{"compound": "LuB₂/InAs (110) interface", "method": "ML-r²SCAN with HSE06 band edges", "remark": "this method failed a lab check", "φBn [eV]": -0.46}
{"compound": "Cr on Si(110)", "method": "ML-r²SCAN with HSE06 band edges", "remark": "this method failed a lab check", "φBn [eV]": 0.45}
{"compound": "TaRu/Si (110) interface", "method": "ML-r²SCAN with HSE06 band edges", "remark": "this method failed a lab check", "φBn [eV]": 0.56}
{"compound": "Ni₂B/InGaP₂ (001) interface", "method": "ML-r²SCAN with HSE06 band edges", "remark": "this method failed a lab check", "φBn [eV]": 0.88}
{"compound": "YC₂/ZnTe (001) interface", "method": "ML-r²SCAN with HSE06 band edges", "remark": "this method failed a lab check", "φBn [eV]": 0.65}
{"compound": "Ti₃Sb/AlN (101̄0) interface", "method": "ML-r²SCAN with HSE06 band edges", "remark": "this method failed a lab check", "φBn [eV]": 2.30}
{"compound": "YZn₁₂/AlGaN₂ (0001) interface", "method": "ML-r²SCAN with HSE06 band edges", "remark": "this method failed a lab check", "φBn [eV]": 1.86}
{"compound": "BeAu on AlGaN2(000-1)", "method": "ML-r²SCAN with HSE06 band edges", "remark": "this method failed a lab check", "φBn [eV]": 2.15}
{"compound": "HfPd₃/Si (111) interface, with Pt segregation", "method": "ML-r²SCAN with HSE06 band edges", "remark": "this method failed a lab check", "φBn [eV]": 0.67}
{"compound": "ScB₁₂/AlGaN₂ (0001̄) interface", "method": "ML-r²SCAN with HSE06 band edges", "remark": "this method failed a lab check", "φBn [eV]": 0.85}
{"compound": "CrP₂/Ga₂AsSb (110) interface", "method": "ML-r²SCAN with HSE06 band edges", "remark": "this method failed a lab check", "φBn [eV]": 0.13}
{"compound": "EuSi₂/β-Ga₂O₃ (2̄01) interface", "method": "ML-r²SCAN with HSE06 band edges", "remark": "this method failed a lab check", "φBn [eV]": -0.27}